Estimates for ideal, clean interfaces

{"formula": "orthorhombic Sr2Ta2O7(010) with a cubic Si(100) overlayer", "xc": "estimated r2SCAN+rVV10", "work of separation [J m⁻²]": 0.92}
{"formula": "I41/amd Mo2N(001) on R-3m Bi4Se3(0001)", "xc": "estimated r2SCAN+rVV10", "work of separation [J m⁻²]": 1.51}
{"formula": "cubic CoSi(110) with an A15 Cr3Si(110) overlayer", "xc": "estimated r2SCAN+rVV10", "work of separation [J m⁻²]": 5.64}
{"formula": "In(101) on top of PbO(001)", "xc": "estimated r2SCAN+rVV10", "remark": "this method failed a lab check: a work of adhesion's change between two substrates", "work of separation [J m⁻²]": 0.39}
{"formula": "rhombohedral B13C2(0001) with a hexagonal Cr2AlC(0001) overlayer", "xc": "estimated r2SCAN+rVV10", "work of separation [J m⁻²]": 5.32}
{"formula": "tetragonal BiOCl(001) with a δ-TaNi3(010) overlayer", "xc": "estimated r2SCAN+rVV10", "remark": "this method failed a lab check: work of separation", "work of separation [J m⁻²]": 1.04}
{"formula": "orthorhombic GeF2(011) with a 3C-Ag(110) overlayer", "xc": "estimated r2SCAN+rVV10", "remark": "this method failed a lab check: work of separation", "work of separation [J m⁻²]": 0.49}
{"formula": "Fm-3m ZrB12(100) on R-3c Ga2O3(01-12)", "xc": "estimated r2SCAN+rVV10", "remark": "this method failed a lab check: work of separation", "work of separation [J m⁻²]": 2.93}